Estimated by a model fitted to DFT

Task: estimate the ML-HSE06 result for As on the Mg sublattice and one N atom in place of a host O atom on neighbouring sites in MgO in Fm-3m.
Answer: reaction energy gain for As_Mg(+2) + N_O(0) → As_Mg–N_O(+2) 2.72 eV

Q: What does surrogate HSE06 give for the Si-on-O substitution adjacent to an extra N atom between lattice sites in alpha-Al2O3 in R-3c?
A: The pair binding energy at total charge -3 is 0 eV.

Q: What does ML-HSE06 give for Ga substituting for P paired with B on the In sublattice at nearest-neighbour distance in zinc-blende InP?
A: The binding energy (positive if they attract) (between neutral defects) is 0.68 eV.

Task: estimate the ML-HSE06 result for Al on In's site next to B on In's site in InGaZnO4 in P2/m (an ordered alloy).
Answer: pair binding energy (Al_In(0) + B_In(+1) → Al_In–B_In(+1)) 0.26 eV

Task: estimate the surrogate HSE06 result for the first-neighbour pair formed by a single Zr atom replacing Mo and La on the Mo sublattice in bulk 2H-MoS2.
Answer: energy gain upon La_Mo(-1) + Zr_Mo(-2) → La_Mo–Zr_Mo(-3) -0.76 eV

Task: estimate the ML-estimated HSE06 result for Sn replacing a Ti atom beside P substituting for Ti in tetragonal SrTiO3.
Answer: binding energy evaluated at mid-gap -0.05 eV

Task: estimate the ML-predicted HSE06 result for the first-neighbour pair formed by N at a site normally held by O and an extra N atom between lattice sites in monoclinic HfO2 in P21/c.
Answer: complex binding energy, N_O(-1) + N_i(+1) → N_O–N_i(0) 1.54 eV

Q: What does surrogate HSE06 give for a complex of the Ta-on-Ga substitution and Ge substituting for Ga at nearest-neighbour separation in wurtzite GaN?
A: The binding energy (positive if they attract) (Fermi level at the conduction band's bottom) is 0.08 eV.

Q: What does estimated HSE06 give for the first-neighbour pair formed by Sb on the Zn sublattice and Ge occupying one Zn site in wurtzite ZnO?
A: The stabilization energy of the pair in Ge_Zn(0) + Sb_Zn(+1) → Ge_Zn–Sb_Zn(+1) is 0.27 eV.

Q: What does ML-predicted HSE06 give for the As_Ge-Pt_Si complex in SiGe, ordered as zinc blende (the real alloy is random)?
A: The binding energy (positive if they attract) (As_Ge(+1) + Pt_Si(-1) → As_Ge–Pt_Si(0)) is 0.71 eV.

Q: What does ML-predicted HSE06 give for molybdenum at a gallium site paired with a Ga_i interstitial in monoclinic Ga2O3?
A: The neutral binding energy is 0.76 eV.

Q: What does ML-predicted HSE06 give for the Be_Zr substitutional defect immediately neighbouring Li at an interstitial site in monoclinic ZrO2 in P21/c?
A: The fixed-charge binding energy for Be_Zr(+1) + Li_i(+1) → Be_Zr–Li_i(+2) is 0.92 eV.